compound; space group; theory; estimated electronic band gap E_g with SOC included [eV]
intermetallic Pt₃AgGa₂; P4/mmm; ML-r2SCAN; 0.00
Fr₃Y(PO₄)₂; P-3m1; ML-HSE06; 6.07
Li₂TlAsBr₆; R3; ML-HSE06; 2.95
K₃BiCl₇ (potassium bismuth chloride); R-3m; ML-r2SCAN; 0.03
Co4PdPt; Imm2; ML-r2SCAN; 0.00
intermetallic Ca₈Pd₂Ga; P2/c; ML-r2SCAN; 0.00
EuCoTeO6; P-31c; ML-r²SCAN+U; 0.58
intermetallic HfWNi; Imma; ML-r2SCAN; 0.00